# Properties predicted by machine learning for possibly hypothetical materials (not simulated directly)

With ML-r²SCAN+rVV10, we obtain for Hf(0001) deposited on TaN-terminated Ta2N(10−11) (remark: this method failed a lab check) a work of adhesion (capped at twice the metal surface energy) of 4.02 J/m2.
With ML-r²SCAN+rVV10, we obtain for TiN(001) on SrMoO4(112) (scheelite structure) (remark: this method failed a lab check) a work of adhesion (capped at twice the metal surface energy) of 0.88 J/m2.
With ML-r²SCAN+rVV10, we obtain for Cu(111) deposited on BaO-terminated BaTiO3(001) (remark: this method failed a lab check) a work of adhesion (capped at twice the metal surface energy) of 0.63 J/m2.
Calculations on AgMg(110) deposited on TaN-terminated ε-TaN-type TaN(11−21) with ML-r²SCAN+rVV10 (remark: this method failed a lab check) yield a work of adhesion (capped at twice the metal surface energy) of 2.08 J/m2.
Calculations on Cu(111) on Zr-ended SrZrO3(010) (orthorhombic perovskite structure) with ML-r²SCAN+rVV10 (remark: this method failed a lab check) yield a work of adhesion (capped at twice the metal surface energy) of 1.14 J/m2.
With ML-r²SCAN+rVV10, we obtain for Ta(110) deposited on Y2Si2O7(111) (remark: this method failed a lab check) a work of adhesion (capped at twice the metal surface energy) of 1.66 J/m2.
With ML-r²SCAN+rVV10, we obtain for V(110) on CdF2(110) (fluorite structure) (remark: this method failed a lab check) a work of adhesion (capped at twice the metal surface energy) of 2.44 J/m2.
Calculations on Ta(110) deposited on PdCoO2(01−12) with ML-r²SCAN+rVV10 (remark: this method failed a lab check) yield a work of adhesion (capped at twice the metal surface energy) of 4.03 J/m2.
With ML-r²SCAN+rVV10, we obtain for V(110) deposited on ZnO(11−20) (remark: this method failed a lab check) a work of adhesion (capped at twice the metal surface energy) of 2.97 J/m2.
Calculations on Bi(0001) deposited on Al-terminated Nb2AlC(0001) with ML-r²SCAN+rVV10 (remark: this method failed a lab check) yield a work of adhesion (capped at twice the metal surface energy) of 0.61 J/m2.
Calculations on Cu(001) deposited on Ca-terminated CaZrO3(010) with ML-r²SCAN+rVV10 (remark: this method failed a lab check) yield a work of adhesion (capped at twice the metal surface energy) of 1.08 J/m2.
Calculations on CoAl(110) deposited on SrHfO3(001) with ML-r²SCAN+rVV10 (remark: this method failed a lab check) yield a work of adhesion (capped at twice the metal surface energy) of 1.56 J/m2.
Calculations on Pt3Sn(111) deposited on LaGaO3(120) with ML-r²SCAN+rVV10 (remark: this method failed a lab check) yield a work of adhesion (capped at twice the metal surface energy) of 1.18 J/m2.
With ML-r²SCAN+rVV10, we obtain for Mo(110) deposited on Pt2Si(101) (remark: this method failed a lab check) a work of adhesion (capped at twice the metal surface energy) of 3.89 J/m2.
Calculations on Au(001) deposited on Sc2O3(110) with ML-r²SCAN+rVV10 (remark: this method failed a lab check) yield a work of adhesion (capped at twice the metal surface energy) of 0.94 J/m2.
With ML-r²SCAN+rVV10, we obtain for K(110) deposited on BeO(10−10) (remark: this method failed a lab check) a work of adhesion (capped at twice the metal surface energy) of 0.191 J/m2.
With ML-r²SCAN+rVV10, we obtain for Ba(110) deposited on NiSi2(111) (remark: this method failed a lab check) a work of adhesion (capped at twice the metal surface energy) of 0.78 J/m2.
Calculations on Rh(111) deposited on RhSi(001) with ML-r²SCAN+rVV10 (remark: this method failed a lab check) yield a work of adhesion (capped at twice the metal surface energy) of 4.23 J/m2.
With ML-r²SCAN+rVV10, we obtain for Sb(0001) on TaC(001) (rock salt structure) (remark: this method failed a lab check) a work of adhesion (capped at twice the metal surface energy) of 0.60 J/m2.
With ML-r²SCAN+rVV10, we obtain for Au(111) on CoSi(001) (FeSi structure) (remark: this method failed a lab check) a work of adhesion (capped at twice the metal surface energy) of 2.45 J/m2.
With ML-r²SCAN+rVV10, we obtain for Cr(110) deposited on Li2O(110) (remark: this method failed a lab check) a work of adhesion (capped at twice the metal surface energy) of 1.59 J/m2.
With ML-r²SCAN+rVV10, we obtain for Au(111) on BaO(110) (rock salt structure) (remark: this method failed a lab check) a work of adhesion (capped at twice the metal surface energy) of 0.98 J/m2.
Calculations on Al(111) deposited on α-cristobalite-type SiO2(111) with ML-r²SCAN+rVV10 (remark: this method failed a lab check) yield a work of adhesion (capped at twice the metal surface energy) of 0.57 J/m2.
Calculations on Tl(0001) deposited on MoO2(100) with ML-r²SCAN+rVV10 (remark: this method failed a lab check) yield a work of adhesion (capped at twice the metal surface energy) of 0.81 J/m2.
With ML-r²SCAN+rVV10, we obtain for Os(0001) deposited on MoSi-terminated Mo5Si3(110) (remark: this method failed a lab check) a work of adhesion (capped at twice the metal surface energy) of 5.2 J/m2.
With ML-r²SCAN+rVV10, we obtain for Os(0001) deposited on BaF2(111) (remark: this method failed a lab check) a work of adhesion (capped at twice the metal surface energy) of 0.58 J/m2.
With ML-r²SCAN+rVV10, we obtain for Co(0001) on SrVO3(110) (cubic perovskite structure) (remark: this method failed a lab check) a work of adhesion (capped at twice the metal surface energy) of 1.54 J/m2.
Calculations on Tl(0001) on OsO2(101) (rutile structure) with ML-r²SCAN+rVV10 (remark: this method failed a lab check) yield a work of adhesion (capped at twice the metal surface energy) of 0.93 J/m2.
Calculations on Al(111) deposited on TiAl-terminated Ti3AlN(001) with ML-r²SCAN+rVV10 (remark: this method failed a lab check) yield a work of adhesion (capped at twice the metal surface energy) of 2.01 J/m2.
With ML-r²SCAN+rVV10, we obtain for Pd(111) on O-ended PdCoO2(0001) (delafossite structure) (remark: this method failed a lab check) a work of adhesion (capped at twice the metal surface energy) of 2.70 J/m2.
With ML-r²SCAN+rVV10, we obtain for W(110) deposited on B-terminated ReB2(0001) (remark: this method failed a lab check) a work of adhesion (capped at twice the metal surface energy) of 4.64 J/m2.
With ML-r²SCAN+rVV10, we obtain for K(110) deposited on Ta-terminated tungsten carbide-type TaN(0001) (remark: this method failed a lab check) a work of adhesion (capped at twice the metal surface energy) of 0.266 J/m2.